# Output of a DFT surrogate for real and hypothetical materials (not simulated directly)

Crystal	Symmetry	Functional	Result
In1 Nb2 Ti2	No. 12	ML-DFT-r2SCAN	permittivity at 633 nm (ε1) -0.1
In1 Mg2 P2 Ru5	No. 127	ML-DFT-r2SCAN	interband ε2 (0.75 eV) 31.1